ML estimates for known or invented materials

ML-r2SCAN predicts that C₂₀H₁₄ClNO₂ (space group P-1, triclinic) (remark: without LO-TO splitting) has a maximum zone-center phonon frequency (no LO-TO splitting) of 3109 cm-1.
ML-r2SCAN+rVV10 with HSE06 band edges predicts that the tetragonal LaSF (001)/cubic BAs (110) heterointerface, coincidence cell 2 has a VBO (LaSF relative to BAs) of -2.12 eV.